| Formula | Symmetry | Case | Theory | Ionization energy [eV] |
|---|---|---|---|---|
| cubic La4O12Si3 | I-43d, #220 | (110) face | ML-r2SCAN+rVV10 | 5.6 |
| monoclinic C3MgO9Sr2 | C2, #5 | (30-1) face | ML-DFT-r2SCAN | 6.0 |
| monoclinic Bi8O28Si7Zr | Cm, #8 | (11-2) face | ML-DFT-r2SCAN | 6.3 |
| tetragonal Al4GeP2Se | I-42m, #121 | (102) face | ML-r2SCAN+rVV10 | 5.4 |
| trigonal Cd2KTe4Y | P-3m1, #164 | (01-12) face | ML-r2SCAN+rVV10 | 5.0 |
| tetragonal FInSb2Sr2 | P42/mcm, #132 | (100) face | ML-r2SCAN+rVV10 | 3.9 |
| tetragonal BeIn2Se4 | I-4, #82 | (100) face | ML-r2SCAN+rVV10 | 6.0 |
| tetragonal cadmium germanium diarsenide | I-42d, #122 | (110) face | ML-r2SCAN+rVV10 | 5.2 |
| LiSrCeS3 | Pnma | (201) surface | ML-r2SCAN+rVV10 | 3.1 |
| tetragonal Cs4SrTe3 | P41, #76 | (110) face | ML-DFT-r2SCAN | 3.5 |
| CdAl4Sb4Se | R3m | (11-20) surface | ML-DFT-r2SCAN | 5.2 |
| Ag2TaSbO6 | Pmn21 | (100) surface | ML-DFT-r2SCAN | 6.1 |
| tetragonal AgBePS4 | I-4, #82 | (100) face | ML-r2SCAN+rVV10 | 6.3 |
| Sr3UN4 | I4/mmm | (100) surface | ML-DFT-r2SCAN | 2.6 |
| rhombohedral ordered In0.2Ga0.8As0.8P0.2 | R3m, #160 | (10-14) face | ML-r2SCAN+rVV10 | 5.2 |
| orthorhombic GaMgO4Sc | Pnma, #62 | (010) face | ML-r2SCAN+rVV10 | 6.2 |